formula, symmetry, system, theory, remark, result
Li₅FeAlRh₅O₁₃, #156, -, ML-r²SCAN+U, -, B_0 148 GPa
amorphous As66Zn14Ga11Sn9 oxide, -, -, ML-r²SCAN+rVV10, a learned potential made the glass, material density 4.5 g/cm3
Cu2ZnGeS4, I-42m, "neutral Zn vacancy, Zn-rich", ML-r2SCAN, -, formation energy E_f 2.0 eV
monolayer MoSe2 on Pt(110), -, -, ML-r²SCAN+rVV10 with HSE06 band edges, this method failed a lab check, electron injection barrier 0.9 eV